Learned estimates of DFT results for real and hypothetical materials:

When Ni5Al4Sb2 (P-6, #174) is calculated with ML-r²SCAN, the formation enthalpy is -0.4 eV/atom.

We ran ML-r²SCAN with HSE06's shift on amorphous Al69Y16Si15 oxide (remark: a learned potential made the glass; this method failed a lab check) and found that its estimated Tauc band gap is 6.0 eV.

We ran ML-r²SCAN on the (221) surface of ZnPt3 (Pm-3m) and found that its vacuum work function is 5.0 eV.

When C18H26 (P-1, #2) is calculated with ML-r²SCAN, the electronic contribution to the dielectric constant from r2SCAN is 2.7.

When Hf6Bi2B6RuN (R-3m, #166) is calculated with ML-r²SCAN, the formation enthalpy is -0.9 eV/atom.

We ran ML-HSE06 on the (100) surface of BaSn2 (Pnma) (from the bulk band edges) and found that its VBM depth below vacuum is 3.2 eV.

We ran ML-r²SCAN with HSE06's shift on amorphous tin zinc tungsten oxide (Sn0.73Zn0.16W0.11O1.95) (remark: a learned potential made the glass; this method failed a lab check) and found that its estimated Tauc band gap is 2.9 eV.

When a hexagonal Mo2GaC(0001)/cubic AlP(110) stack is calculated with ML-r²SCAN+rVV10 with HSE06 band edges (remark: this method failed a lab check), the electron injection barrier is 0.5 eV.

When the (10-10) surface of Sm4Sb6RuO18 (P63/m) (from the bulk band edges) is calculated with ML-r²SCAN (remark: 4f levels left out), the VBM depth below vacuum is 4.5 eV.

We ran ML-r²SCAN on ScMn2NbFe5 (F-43m, #216) and found that its formation enthalpy is 0.0 eV/atom.

We ran an ML model of a dielectric-dependent hybrid+SOC on NaSbO3/CaSnO3 on BaTiO3(001) (remark: this method failed a lab check) and found that its conduction-band offset (second layer minus the first layer) is 1.8 eV.

We ran ML-r²SCAN on Mn11Cu3Te3Se6S7 (I4/mmm, #139) and found that its estimated band gap Eg is 0.0 eV.

When Ga on Zn's site in Cd2ZnSe2S (Cmc21) is calculated with ML-HSE06 (remark: further charges may be stable), the (0/−1) CTL above the VBM is 2.3 eV.

When MoC (I41md, #109) is calculated with ML-r²SCAN, quasi-harmonic to first order, the mean linear thermal expansion coefficient at 300 K from r2SCAN is 4 ×10⁻⁶ K⁻¹.

When amorphous zirconium hafnium yttrium titanium oxide (Zr0.44Hf0.38Y0.14Ti0.04O1.93) is calculated with ML-r²SCAN with HSE06's shift (remark: a learned potential made the glass; this method failed a lab check), the estimated Tauc band gap is 4.8 eV.

When Rb4Ga2S5 (P-62m, #189) is calculated with ML-r²SCAN and r²SCAN+rVV10, the high-frequency dielectric constant ε∞ is 3.5.

We ran ML-r²SCAN+rVV10 on PCr2Te4 (P63mc, #186) and found that its estimated band gap Eg is 0.0 eV.

When ordered InSb0.125P0.875 (P3m1, #156) is calculated with ML-HSE06, the high-frequency dielectric constant ε∞ is 10.

We ran ML-r²SCAN on Na4P2Se6 (C2/m, #12) and found that its r2SCAN-BTE orientationally averaged lattice thermal conductivity at 300 K in the isotopically pure limit is 0.9 W/m-K.

When amorphous zinc tungsten gallium silicon oxide (Zn0.66W0.16Ga0.09Si0.09O1.455) is calculated with ML-r²SCAN+rVV10 (remark: a learned potential made the glass), the mass density is 5.6 g/cm3.

When Ge4GaO2 (Cmcm) is calculated with ML-r²SCAN, the plasma energy ħω_p (r2SCAN) is 2.4 eV.

When the (20-21) face of K2Ta3Cu2Ni8Ag2 (P-6m2, #187) is calculated with ML-r²SCAN, the surface energy γ is 1.0 J/m^2.

When In2MoO6 (P212121, #19) is calculated with ML-HSE06, the estimated band gap Eg is 3.6 eV.

When KLa2NbO6 (C2/m) is calculated with ML-r²SCAN0 (remark: without LO-TO splitting), the top zone-centre optical mode is 809 cm⁻¹.